Machine-learning estimates, not calculations

formula; method; remark; work of separation [J m-2]
PdCoO2(0001) [R-3m]/BaZnO2(0001) [P3121] interface; surrogate r²SCAN+rVV10; this method failed a lab check: work of separation; 1.27
P6/mmm ZrB2(11-20) on Pm-3m YbHg(110); surrogate r²SCAN+rVV10; -; 2.36
Pd(100) [Fm-3m]/CoGa(110) [Pm-3m] interface; surrogate r²SCAN+rVV10; -; 3.93
Hf5Si3(10-11) [P63/mcm]/GeSe(100) [Pnma] interface; surrogate r²SCAN+rVV10; this method failed a lab check: work of separation; 2.37
P42/mnm CoGa3(100) on Pm-3m NbIr3(100); surrogate r²SCAN+rVV10; -; 4.75
InTe(100) [Fm-3m]/Ca3BiN(100) [Pm-3m] interface; surrogate r²SCAN+rVV10; this method failed a lab check: work of separation; 1
Zr3AlN(010) [Cmcm]/Pt2Si3(0001) [P63/mmc] interface; surrogate r²SCAN+rVV10; -; 4.26
ZrC(100) [Fm-3m]/TaMoN(001) [P4/nmm] interface; surrogate r²SCAN+rVV10; -; 1.68
Immm K2PtS2(001) on P-43m Cu3TaSe4(100); surrogate r²SCAN+rVV10; -; 0.8
Ni3Se2(01-12) [R32]/VN(100) [Fm-3m] interface; surrogate r²SCAN+rVV10; -; 0.64
ZrRh3(100) [Pm-3m]/PrMg(111) [Pm-3m] interface; surrogate r²SCAN+rVV10; -; 3.84
Pt2Si(112) [I4/mmm]/Cu3Sn(001) [Pmmn] interface; surrogate r²SCAN+rVV10; -; 2.18
PdAs2(111) [Pa-3]/HoRh(111) [Pm-3m] interface; surrogate r²SCAN+rVV10; -; 3.4
ErSb(100) [Fm-3m]/Ca4Bi2O(001) [I4/mmm] interface; surrogate r²SCAN+rVV10; this method failed a lab check: work of separation; 0.61
TiO2(112) [I41/amd]/Sr2Sn(001) [Pnma] interface; surrogate r²SCAN+rVV10; -; 1.1
Cmcm ScGe2(010) on Fm-3m TiN(100); surrogate r²SCAN+rVV10; -; 1.55
Tc(0001) [P63/mmc]/CuGaS2(103) [I-42d] interface; surrogate r²SCAN+rVV10; this method failed a lab check: work of separation; 2.45
Rh(111) [Fm-3m]/YPd3(110) [Pm-3m] interface; surrogate r²SCAN+rVV10; -; 3.55
P63/mmc ZrNi3(10-11) on Pm-3m ErMg(100); surrogate r²SCAN+rVV10; -; 3.85
CuAu(101) bonded to Al-terminated 211 MAX-type Ti2AlN(0001); surrogate r²SCAN+rVV10; this method has passed no lab check, and failed one on pairs that react; 3.06
SrF2(110) [Fm-3m]/Cu2ZnSiTe4(110) [I-42m] interface; surrogate r²SCAN+rVV10; -; 0.45
La2O2S(0001) [P-3m1]/Sr4As2O(001) [I4/mmm] interface; surrogate r²SCAN+rVV10; -; 0.72
Fd-3m YRh2(110) on Pnnm PtO2(010); surrogate r²SCAN+rVV10; this method failed a lab check: work of separation; 4.9
InSiTe3(0001) [P-31m]/ZrS2(0001) [P-3m1] interface; surrogate r²SCAN+rVV10; -; 0.24
Cu3NbSe4(100) [P-43m]/PtS(101) [P42/mmc] interface; surrogate r²SCAN+rVV10; -; 0.61
Au(100) [Fm-3m]/PtAs2(110) [Pa-3] interface; surrogate r²SCAN+rVV10; this method failed a lab check: work of separation; 1.97
SrHg(110) [Pm-3m]/TaB(001) [Cmcm] interface; surrogate r²SCAN+rVV10; -; 1.97
P63/mmc NbSe2(0001) on Pnnm RuP2(010); surrogate r²SCAN+rVV10; this method failed a lab check: work of separation; 0.66
Fm-3m LaH2(111) on P6/mmm YCu5(10-10); surrogate r²SCAN+rVV10; -; 1.71
Pbcn Mo2C(101) on Im-3m Li(100); surrogate r²SCAN+rVV10; -; 2.52
ScNi2(111) [Fd-3m]/MoS2(0001) [R3m] interface; surrogate r²SCAN+rVV10; this method failed a lab check: work of separation; 1.64
Cd(0001) bonded to andalusite-type Al2SiO5(001); surrogate r²SCAN+rVV10; this method failed a lab check: a work of adhesion's change between two substrates; 0.52